Surrogate-model predictions

[ML-r2SCAN+rVV10] Y(0001) on Sc-ended ScB2(0001) (aluminium diboride structure) (remark: this method has passed no lab check, and failed one on pairs that react): work of interfacial separation per unit area = 2.37 J/m2
[ML-r2SCAN+rVV10] V (100)/Ag2BaS2 (10-11) junction (remark: this method failed a lab check: work of separation): interface separation energy = 2.15 J/m2
[ML-r2SCAN+rVV10] GeSe (100)/ScBO3 (10-14) junction: interface separation energy = 0.39 J/m2
[ML-r2SCAN+rVV10] HfC (100)/Mo3B2 (110) junction: interface separation energy = 4.32 J/m2
[ML-r2SCAN+rVV10] ScPt3 (111)/NbPd3 (112) junction: interface separation energy = 4.43 J/m2
[ML-r2SCAN+rVV10] Ti2AlC (0001)/Sm2O2Te (103) junction (remark: this method failed a lab check: work of separation): interface separation energy = 2.32 J/m2
[ML-r2SCAN+rVV10] Fm-3m Ca(110) on I-42d MgGeP2(110) (remark: this method failed a lab check: work of separation): interface separation energy = 2.21 J/m2
[ML-r2SCAN+rVV10] Cs2TeCl6 (110)/LaSb5O12 (10-14) junction: interface separation energy = 0.34 J/m2
[ML-r2SCAN+rVV10] P63/mmc Ru(0001) on Pm-3n Mo3Ga(111): interface separation energy = 4.81 J/m2
[ML-r2SCAN+rVV10] F-43m AlAs(110) on I-42d CuGaSe2(103): interface separation energy = 0.88 J/m2
[ML-r2SCAN+rVV10] MoSi2 (101)/Na (110) junction: interface separation energy = 1.51 J/m2
[ML-r2SCAN+rVV10] TmIn3 (100)/V3Ge (110) junction: interface separation energy = 3.47 J/m2
[ML-r2SCAN+rVV10] Cr (110)/NaHoS2 (0001) junction (remark: this method failed a lab check: work of separation): interface separation energy = 1.16 J/m2
[ML-r2SCAN+rVV10] Pb (111) in contact with SrSnO3 (001) (remark: this method failed a lab check: a work of adhesion's change between two substrates): work of interfacial separation per unit area = 0.91 J/m2
[ML-r2SCAN+rVV10] Ir (001) in contact with KTaO3 (110) (remark: this method failed a lab check: a work of adhesion's change between two substrates): work of interfacial separation per unit area = 1.35 J/m2
[ML-r2SCAN+rVV10] TaIr3 (100)/Ir (110) junction: interface separation energy = 6.14 J/m2
[ML-r2SCAN+rVV10] CeO2 (110)/CuGaS2 (110) junction: interface separation energy = 1.35 J/m2
[ML-r2SCAN+rVV10] I4/mcm Ta2Si(211) on P63/mmc V2AlC(0001): interface separation energy = 5.19 J/m2
[ML-r2SCAN+rVV10] AlB2-type YSi2 (10-10)/TbHg (100) junction: interface separation energy = 2.63 J/m2
[ML-r2SCAN+rVV10] Fm-3m PtIn2(110) on Immm CsS(011) (remark: this method failed a lab check: work of separation): interface separation energy = 0.41 J/m2
[ML-r2SCAN+rVV10] MgAu (100)/CoCr2O4 (110) junction (remark: this method failed a lab check: work of separation): interface separation energy = 2.3 J/m2
[ML-r2SCAN+rVV10] CoAl (110) in contact with MoO2 (010) (remark: this method has passed no lab check, and failed one on pairs that react): work of interfacial separation per unit area = 1.84 J/m2
[ML-r2SCAN+rVV10] ScGe2 (010)/HfRu (110) junction: interface separation energy = 3.76 J/m2
[ML-r2SCAN+rVV10] MnF2 (100)/ZnF2 (100) junction: interface separation energy = 1.5 J/m2